compound	theory	remark	interfacial work of separation [J/m2]
P42/mnm TaO2(110)/Pm-3m ScPt(110)	ML-r²SCAN+rVV10	this method failed a lab check	2.1
P2/c MgWO4(010) on P63/mmc MoTe2(0001)	ML-r²SCAN+rVV10	this method failed a lab check	0.4
P63/mmc CrSb(10-10)/F-43m GaP(100)	ML-r²SCAN+rVV10	this method failed a lab check	1.7
P63mc CdS(0001)A/R-3m NaInS2(10-11)	ML-r²SCAN+rVV10	this method failed a lab check	0.7
Cmcm CaAg(001)/Fm-3m Ca(110)	ML-r²SCAN+rVV10	this method failed a lab check	1.3
I4/mmm Ca4As2O(001) on Pm-3m KZnF3(100)	ML-r²SCAN+rVV10	this method failed a lab check	1.5
P-3m1 MgCl2(0001)/Fm-3m LiCl(100), fit 2	ML-r²SCAN+rVV10	this method failed a lab check	0.2
Fm-3m Pd(100)/Fm-3m HgS(100)	ML-r²SCAN+rVV10	this method failed a lab check	2.4
Pm-3m SrHg(111)/F-43m SiGe(110)	ML-r²SCAN+rVV10	this method failed a lab check	1.8
Fm-3m Ir(100)/I41/a CaZnF4(001)	ML-r²SCAN+rVV10	this method failed a lab check	0.8
R-3 NaBiO3(0001) on Pnma SrTa2O6(101)	ML-r²SCAN+rVV10	this method failed a lab check	1.0
I4/mmm Ba2SnO4(001)/Fddd Sc2S3(001), fit 2	ML-r²SCAN+rVV10	this method failed a lab check	1.0
P213 PtAl(111)/R-3m MgCN2(01-12)	ML-r²SCAN+rVV10	this method failed a lab check	1.0
Fm-3m Cu(111)/R-3m NaInSe2(11-20)	ML-r²SCAN+rVV10	this method failed a lab check	1.2
Ia-3 In2O3(110)/P21/c TaON(11-1)	ML-r²SCAN+rVV10	this method failed a lab check	2.0
P-3m1 ThCu2P2(0001)/P4mm BaTiO3(100), fit 3	ML-r²SCAN+rVV10	this method failed a lab check	0.9
Cmc21 Si2N2O(110) on C2/m As2Te3(001)	ML-r²SCAN+rVV10	this method failed a lab check	0.8
Fm-3m Cu(111) on I-42d CuInSe2(110)	ML-r²SCAN+rVV10	this method failed a lab check	1.4
Fm-3m NdS(100)/F-43m TbNiSb(110)	ML-r²SCAN+rVV10	this method failed a lab check	1.3
P4/nmm Ta2Se(001)/R-3m RbErO2(0001)	ML-r²SCAN+rVV10	this method failed a lab check	0.3
P-3m1 Ta2C(0001)/P63/mmc Cr2AlC(0001)	ML-r²SCAN+rVV10	this method failed a lab check	6.2
I41md TaAs(001)/Cmc21 Ag5SbS4(010)	ML-r²SCAN+rVV10	this method failed a lab check	3.0
P63mc BeO(10-10)/P-4m2 InGaP2(001) [zincblende (100)]	ML-r²SCAN+rVV10	this method failed a lab check	0.6
Cmc21 Cs2S3(010)/P-4m2 Si3Ge(112) [diamond structure (110)]	ML-r²SCAN+rVV10	this method failed a lab check	0.6
P63/mmc V2AlC(0001) on I4122 CdAs2(100)	ML-r²SCAN+rVV10	this method failed a lab check	3.2
F-43m CdTe(110) on C2/c SrGeO3(100), fit 3	ML-r²SCAN+rVV10	this method failed a lab check	0.5
Pnma CaZrO3(010)/I-42d ZnSiAs2(100)	ML-r²SCAN+rVV10	this method failed a lab check	0.8
Pm-3m SmRh(100)/Fm-3m TiC(100)	ML-r²SCAN+rVV10	this method failed a lab check	3.4
Im-3m Cr(110)/C2/m Y2Si2O7(110)	ML-r²SCAN+rVV10	this method failed a lab check	1.4
Pmmn Ag3Sn(001)/I4/mmm OsAl2(001)	ML-r²SCAN+rVV10	this method failed a lab check	2.0
P63/mmc Zn(0001) on Pm-3n Nb3Ge(111), fit 2	ML-r²SCAN+rVV10	this method failed a lab check	3.1
Cmcm HfGe2(021) on C2221 Y3TaO7(010)	ML-r²SCAN+rVV10	this method failed a lab check	1.0